| Compound | Method | Remark | Static dielectric constant ε0 |
|---|---|---|---|
| amorphous Sn47Zn42Mo11 oxide | ML-r2SCAN | a learned potential made the glass | 15 |
| amorphous Zn85Mg11Ga4 oxide | ML-r2SCAN | a learned potential made the glass | 12 |